HfB2H12NF3 (space group Pm) by ML-r²SCAN+rVV10 → shear modulus 12 GPa
TaSiAs (space group P2/m) by ML-r2SCAN meta-GGA → shear modulus 111 GPa
EuRu2Ge2 (space group I4/mmm) by ML-r2SCAN meta-GGA → shear modulus 60 GPa
NiIr2Zn5 (space group I4/mmm) by ML-r2SCAN meta-GGA → shear modulus 70 GPa